Estimates for ideal, clean interfaces

[surrogate r²SCAN+rVV10] ScNiBi (110)/LiAlGe (110) stack: work of separation = 2.09 J/m²
[surrogate r²SCAN+rVV10] Pt (111)–C54-type TiSi2 (010) interface (remark: this method has passed no lab check, and failed one on pairs that react): work of separation = 4.19 J/m²
[surrogate r²SCAN+rVV10] Ca(111) on Hf-ended SrHfO3(101) (orthorhombic perovskite structure) (remark: this method failed a lab check: a work of adhesion's change between two substrates): work of separation = 1.3 J/m²
[surrogate r²SCAN+rVV10] Cu (110)/RuSb2 (110) stack (remark: this method failed a lab check: work of separation): work of separation = 2.28 J/m²
[surrogate r²SCAN+rVV10] TaSe3 (001)/TaAs (001) stack: work of separation = 2.7 J/m²
[surrogate r²SCAN+rVV10] BaNbO3 (110)/SrRuO3 (010) stack: work of separation = 1.48 J/m²
[surrogate r²SCAN+rVV10] LaZn (110)/BiGaO3 (001) stack (remark: this method failed a lab check: work of separation): work of separation = 2.35 J/m²
[surrogate r²SCAN+rVV10] CsAu (100)/Zn2SnO4 (001) [spinel (100)] stack: work of separation = 1.03 J/m²
[surrogate r²SCAN+rVV10] In(101) on GaN(11−20) (wurtzite structure) (remark: this method failed its lab check): work of separation = 1.18 J/m²
[surrogate r²SCAN+rVV10] Zr2InN (0001)/TiAl (110) stack: work of separation = 3.74 J/m²
[surrogate r²SCAN+rVV10] YZn (111)/Os (0001) stack: work of separation = 3.73 J/m²
[surrogate r²SCAN+rVV10] RuGa2 (111)/Ba3As2O8 (01-12) stack: work of separation = 0.85 J/m²
[surrogate r²SCAN+rVV10] Ti6Ge5 (011)/Ta2B (101) stack: work of separation = 4.22 J/m²
[surrogate r²SCAN+rVV10] CuAl (10-1)/Pd2B (101) stack: work of separation = 2.96 J/m²
[surrogate r²SCAN+rVV10] LaGa2 (10-12)/SrMg (110) stack: work of separation = 1.61 J/m²
[surrogate r²SCAN+rVV10] Fm-3m Rb2S(111) on P63mc CdBr2(0001) [4H polytype]: work of separation = 0.19 J/m²
[surrogate r²SCAN+rVV10] Ti2Se (100)/Na (110) stack: work of separation = 1.05 J/m²
[surrogate r²SCAN+rVV10] Fe (110)/MoB2 (10-14) stack: work of separation = 4.11 J/m²
[surrogate r²SCAN+rVV10] hexagonal MoTe2 (0001)/MgB7 (001) stack: work of separation = 0.46 J/m²
[surrogate r²SCAN+rVV10] FePt (100)/LiCl (100) stack (remark: this method failed a lab check: work of separation): work of separation = 0.9 J/m²
[surrogate r²SCAN+rVV10] Al (111)/InGaP2 (112) [zincblende (110)] stack (remark: this method failed a lab check: work of separation): work of separation = 1.02 J/m²
[surrogate r²SCAN+rVV10] Im-3 IrP3(100) on I4/mmm Rb2HgO2(001): work of separation = 0.29 J/m²
[surrogate r²SCAN+rVV10] VN (100)/KNbO3 (100) stack (remark: this method failed a lab check: work of separation): work of separation = 0.5 J/m²
[surrogate r²SCAN+rVV10] I-4 Zr3Te(110) on Cmc21 Ca3Ti2O7(100) (remark: this method failed a lab check: work of separation): work of separation = 2.15 J/m²